Formula & Symmetry & System & Functional & Remark & Result \\
\hline
monoclinic BaAs₂ & Pc & interstitial hydrogen (Hᵢ) & ML-HSE06 & further charges may be stable & (0/1+) thermodynamic transition level above the valence band edge 0.79 eV \\
monoclinic C₉H₇AgN₂ & P2₁ & - & ML-HSE06 & - & predicted band gap 3.71 eV \\
cubic Sc₃In₃Ga₂GeO₁₄ & P4̄3m & - & ML-r²SCAN & - & bulk modulus K 181 GPa \\
orthorhombic La₃AlO₆ & Cmc2₁ & oxygen monovacancy (V_O) & ML-r2SCAN with HSE06 band edges & further charges may be stable & (1−/0) thermodynamic transition level above the valence band edge 5.28 eV \\
MgSi2Pd3O4 & Cmmm & - & ML-r2SCAN, quasi-harmonic to first order & - & mean linear thermal expansion coefficient at 300 K from r2SCAN 7.2 ppm/K \\
amorphous 51.5In₂O₃-25.8TiO₂-22.7ZnO (mol%) & - & - & ML-r2SCAN+rVV10 & a learned potential made the glass & density 6.30 g/cc \\
orthorhombic RbBa₂PaS₅ & Immm & - & ML-HSE06 & - & predicted band gap 2.54 eV \\
orthorhombic SmCo₂P₂ & Pnma & - & ML-r²SCAN & without LO-TO splitting & highest-frequency Γ mode without LO–TO splitting 405 cm⁻¹ \\
tetragonal Pt₈Ni & I4/mmm & - & ML-r²SCAN & - & shear modulus G 74 GPa \\
orthorhombic Ca₆Ta₂As₆Pb₃O₆ & Pnma & - & ML-r²SCAN & - & average lattice thermal conductivity κL at 300 K without isotope scattering (Boltzmann transport equation, r2SCAN) 1.56 W/m·K \\
trigonal Li₂NaCl₃ & P3̄m1 & - & ML-r2SCAN+rVV10 & - & shear modulus G 20.4 GPa \\
rhombohedral BaTiO₃(112̄0)/WSe₂(0001) heterointerface & - & - & ML-r2SCAN+rVV10 with HSE06 band edges & - & ΔEv (BaTiO₃ relative to WSe₂) -2.04 eV \\
KInSb3P & P21/m & - & ML-r2SCAN and r2SCAN+rVV10 & - & electronic dielectric constant 10.9 \\
triclinic Ir₂₈H₃₄N₄ & P1 & - & ML-HSE06 & - & predicted band gap 0.00 eV \\
Al(110)/TiS₃ monolayer junction & - & - & ML-r2SCAN+rVV10 & - & rigid work of separation 2.09 J m-2 \\
trigonal Ni₂Sc₂Hf₂N₅ & P3̄m1 & - & ML-r²SCAN & - & predicted band gap 0.00 eV \\
ZnₓCd₁₋ₓSe (x = 0.375)/In₀.₁₂₅Al₀.₃₁₂₅Ga₀.₅₆₂₅As heterostructure, (001) orientation, at the in-plane lattice constant of In₀.₆₂₅Al₀.₃₇₅As & - & - & ML-HSE06 + SOC & this method failed a lab check & ΔEv (Zn₀.₃₇₅Cd₀.₆₂₅Se relative to In₀.₁₂₅Al₀.₃₁₂₅Ga₀.₅₆₂₅As) -0.82 eV \\
monolayer ZrS2 on In(001) & - & - & ML-r2SCAN+rVV10 & - & rigid work of separation 0.53 J m-2 \\
Sr8Ag2Ga & Cm & (22-1) surface & ML-r²SCAN & - & work function Φ 2.64 eV \\
(Be,Ta)Ox-inserted amorphous SiO₂/HfO₂ (inserted cations: 50% Be, 50% Ta) & - & - & ML-r²SCAN & a learned potential made the glass; this method failed a lab check; the HfO2 is largely crystalline & Vt shift 0.017 V \\
monoclinic Mn₂V₂O₇ & P2₁/c & vanadium monovacancy (v_V), in the growth limit that most favours this defect & ML-r2SCAN with HSE06 band edges & further charges may be stable & defect formation enthalpy with the Fermi energy at midgap 3.66 eV \\
monoclinic CaMoO₄ & P2/c & for T = 300 K & ML-r2SCAN+U & - & lattice thermal conductivity κl in the absence of isotopic disorder 2.75 W/m·K \\
MgFe5O9 & P21/c & - & ML-HSE06 & - & predicted band gap 1.50 eV \\
tetragonal ordered YNa₃OBr₃.₅Cl₀.₅ & P4mm & - & ML-r²SCAN & - & bulk modulus K 28.1 GPa \\